These calculated values have been blurred a little, so none is exact

approximate HSE06 gives aluminum at a silicon site beside an aluminum atom occupying a silicon site in zinc-blende SiC a charge-conserving binding energy for Al_Si(-1) + Al_Si(-1) → Al_Si–Al_Si(-2) of -0.41 eV.

approximate HSE06 predicts that Be on the Ga sublattice next to the F-on-O substitution in beta-Ga2O3 (C2/m) has a E_B (neutral) of 4.48 eV.

approximate HSE06 gives substitutional Ba on the Hf sublattice next to a V_O vacancy in monoclinic HfO2 (remark: the host may rearrange around Ba_Hf–v_O(+2); a lower state of Ba_Hf–v_O(+2) may be missing; the host may rearrange around Ba_Hf(+1); a lower state of Ba_Hf(+1) may be missing) a pair binding energy for a Fermi level at the host's own trapped hole's level of 1.18 eV.

approximate HSE06 gives the In-on-Si substitution and a vacancy on the Si sublattice on neighbouring sites in silicon a +1/0 ionization level above the VBM of 0.28 eV.

approximate HSE06 gives Nb on Zr's site next to Y on Zr's site in monoclinic ZrO2 (P21/c) a binding energy evaluated at the conduction band's bottom of -0.47 eV.

approximate HSE06 predicts that Sc in place of one Al atom next to a missing N atom in wurtzite AlN (P63mc) has a binding energy (attraction positive) for Sc_Al(0) + v_N(+2) → Sc_Al–v_N(+2) of 0.56 eV.

approximate HSE06 gives In substituting for Ga next to a H_i interstitial in wurtzite GaN (P63mc) a binding energy of the neutral pair of 0.59 eV.

approximate HSE06 gives Ag on Cd's site next to Na on Cd's site in zinc-blende CdTe a binding energy (positive if they attract) (Ag_Cd(0) + Na_Cd(-1) + h⁺ → Ag_Cd–Na_Cd(0)) of 1.14 eV.